BaCrS2 (P4/nmm), (101) surface
functional: ML-r2SCAN meta-GGA
surface energy: 0.6 J/m²

LiPuNpCl8 (C2/m)
functional: ML-r2SCAN+rVV10
mean electron mass: 12 electron masses

tetragonal BeCd₃Se₄ (I-42m), point defect Cd_Se
functional: ML-HSE06 hybrid DFT
remark: further charges may be stable
transition level above valence band (0/-1): 2.2 eV

P213 RuSi(100) on Fm-3m GeTe(100)
functional: ML-r2SCAN+rVV10
remark: this method failed a lab check
work of separation: 1.9 J/m²

monoclinic O₈Sn₃Sr₂ (P2₁/m)
functional: ML-r2SCAN, without spin-orbit coupling, over all directions
mean electron mass: 0.4 electron masses

YB₆(111) (Pm-3m)/TaN(100) (Fm-3m) junction, coincidence cell 2
functional: ML-r2SCAN+rVV10
remark: this method failed a lab check
work of separation: 1.9 J/m²

tetragonal AlInNi₆ (P4/mmm)
functional: ML-r2SCAN meta-GGA
plasma frequency: 4.2 eV

Cu₃Co/SiO₂
functional: ML-r2SCAN meta-GGA
remark: a learned potential made the glass
unrelaxed work of separation: 0.5 J/m²

YAl0.25In0.75O3/BiAl0.25Sc0.75O3 on KTaO3(001)
functional: an ML model of a dielectric-dependent hybrid+SOC
remark: this method failed a lab check
hole barrier from the first layer into the second: -0.8 eV

tetragonal BiSbSm₂ (P-4m2), neutral point defect V_Bi, Bi-rich
functional: ML-DFT (PBEsol)
defect formation energy: 2.9 eV

tetragonal KLa₂O₁₀TaTi₂ (P4mm)
functional: ML-r2SCAN meta-GGA
energy of formation: -3.4 eV per atom

Pb(111) coating on MgWO₄(−111)
functional: ML-r2SCAN+rVV10 with HSE06 band edges
electron barrier: 0.4 eV

In₀.₈₇₅Al₀.₀₆₂₅Ga₀.₀₆₂₅P/Al₀.₃₇₅Ga₀.₆₂₅As₀.₅Sb₀.₅ heterojunction (substrate: In₀.₁₅Ga₀.₈₅As(001))
functional: ML-HSE06+SOC
remark: this method failed a lab check
electron barrier from the first layer into the second: 0.5 eV

PbTiO3/PbTi0.25Ge0.75O3 on KTaO3(001)
functional: an ML model of a dielectric-dependent hybrid+SOC
remark: this method failed a lab check
electron barrier from the first layer into the second: 0.0 eV

tetragonal MnPb₄Rh (I4/m)
functional: ML-r2SCAN meta-GGA
plasma frequency: 3.1 eV

KTaO3/SrHf0.25Sn0.75O3 on K0.5Ag0.5Ta0.75Sb0.25O3(001)
functional: an ML model of a dielectric-dependent hybrid+SOC
remark: this method failed a lab check
hole barrier from the first layer into the second: 0.4 eV

cubic calcium indate (Fd-3m), point defect Mn_In, in the growth regime where the defect forms most readily
functional: ML-r2SCAN with HSE06 band edges
remark: further charges may be stable
formation energy with Fermi level in mid gap: 0.3 eV

tetragonal Fe₄La₆Ni₂O₉S₆ (I4/mmm)
functional: ML-HSE06 hybrid DFT
predicted band gap: 1.5 eV

trigonal CdGeLi₂ (P-3m1)
functional: ML-r2SCAN meta-GGA
shear modulus: 27 GPa

two-layer Cr₃Se₄
functional: ML-r2SCAN+rVV10
remark: this method failed a lab check
work of separation: 0.37 J/m²

tetragonal Ba₂F₇GeSbSe₂ (I4/m)
functional: ML-HSE06 hybrid DFT
electronic permittivity: 3.8

CSiTi₂ MAX phase(10-10)
functional: ML-RPBE
adsorption energy of Cl by RPBE: -1.5 eV

monoclinic C₁₆H₆O₈Pb₂ (C2/m), point defect N_O
functional: ML-r2SCAN+rVV10 with HSE06 band edges
remark: further charges may be stable
transition level above valence band (0/-1): 1.5 eV

K3BS3O12 (Ibca)
functional: ML-r2SCAN meta-GGA
energy of formation: -1.9 eV per atom

tetragonal AlCa₅Zn₄ (P4/mmm), Al and Zn on each other's sites, charge: 0
functional: ML-r2SCAN meta-GGA
energy to exchange two nearby atoms: -0.1 eV

monoclinic B₆Fe₄O₁₃ (Cc)
functional: ML-r2SCAN+U, with HSE06's ε∞
static permittivity: 7

Pd₃Te₂(010) (Cmcm)/CuInSe₂(110) (I-42d) contact
functional: ML-r2SCAN+rVV10 with HSE06 band edges
remark: this method failed a lab check
electron barrier: 0.1 eV

amorphous La46Si38Sr16 oxynitride with 18% N
functional: ML-HSE06 hybrid DFT
remark: a learned potential made the glass
predicted gap with tail states: 4.2 eV

a-Ta₂O₅–Al₂O₃–Ga₂O₃ (74 mol% Ta₂O₅, 17 mol% Al₂O₃, 9 mol% Ga₂O₃)
functional: ML-r2SCAN+rVV10
remark: a learned potential made the glass
density: 6.8 g/cm³

La2HfO5 (Pnma), at 300 K
functional: ML-r2SCAN meta-GGA
isotopically pure lattice thermal conductivity: 4 W/(m K)

In₂AsP(001) with a TiRu overlayer
functional: ML-r2SCAN meta-GGA
interface energy: 0.7 J/m²

cubic molybdenum (Im-3m), dilute Ba solute
functional: ML-r2SCAN meta-GGA
heat of solution from its element: 6.2 eV